Estimates, from a fitted model

Columns: ML-estimated shear modulus μ [GPa]; ML-estimated highest Γ-point phonon frequency [cm⁻¹]
Al8Ti4Yb, 74 372
Y4O3, 66 433
Hf3Cr10Cu2O32, 30.9 957
Yb2Sr2O5, 59 611
Mg2Si0.79Ge0.2Sb0.0001As0.0099, 47.3 289
Y0.1Pr0.9O, 66 412
P2CS, 9.8 1405
Sn7Pt3, 32.4 161
Cu2SnS4, 23.0 371
BaY2Al2O7, 91 764
Nb0.53Rh2.47, 129 241
RhV2, 77 315
Ba0.92Ni4In7.5Sn4.5 (Im-3, #204), 36.1 218
YRh3O6, 78 668
K0.96Rb0.04ZnF3, 38.7 426
PrB, 39.4 636
Ni4Sb2.9Sn9.1 (Im-3, #204), 38.7 209
Ti2N2O, 90 771
Cu3XeF8, 17.5 655
DySi2Mo2C, 93 612
AlBi3Te6, 16.6 241
Nb3S (Pm-3n, #223), 89 393
In3Bi2, 12.4 121
Ba2Mn0.6Co0.4O6H6, 19.8 3470
Al0.8Co6.32W0.44As0.44 (Pm-3m, #221), 78 356
Zr2.77Ir2Sn0.23, 57 245
HoFe5.7Ga6.3, 65 321
TePd2 (Fd-3m, #227), 25.2 203
Zr0.5V0.5C0.94, 177 712
Sn0.99Sb0.01, 18.8 139
Ba3Mg3Sc2Ge6O21, 47.5 879
Mn2N, 88 575